Surrogate-model predictions

LiTaO3 (R3c), Mn migration by the interstitial mechanism, rhombohedral, charge +3 | estimated r²SCAN | migration barrier: 1.76 eV
bixbyite indium sesquioxide, Hf interstitial migration, 2+ charge state | ML-estimated HSE06 | migration barrier: 1.89 eV